Surrogate-model predictions

{"formula": "monoclinic HfO2", "sg": "P21/c", "case": "interstitial N next to interstitial Na", "xc": "ML-predicted DFT-HSE06", "binding energy E_b (energy released on pairing) for N_{i}^{-1} + Na_{i}^{+1} -> (N_{i}-Na_{i})^{0} [eV]": 0.59}
{"formula": "diamond cubic Si", "sg": "Fd-3m", "case": "Ti on Si's site next to Zn on Si's site", "xc": "ML-DFT-HSE06", "binding energy E_b (energy released on pairing) for Ti_{Si}^{0} + Zn_{Si}^{-2} -> (Ti_{Si}-Zn_{Si})^{-2} [eV]": 0.3}
{"formula": "α-quartz SiO2", "sg": "P3221", "case": "Se on O's site next to Zn on Si's site", "xc": "surrogate DFT-HSE06", "binding energy E_b (energy released on pairing) for neutral pair from neutral constituents [eV]": 4.07}
{"formula": "4H-silicon carbide", "case": "Cu at an interstitial site complexed with a Ge-on-Si substitution", "xc": "ML-predicted DFT-HSE06", "binding energy E_b (energy released on pairing) for p-type limit, E_F = E_v [eV]": 0.09}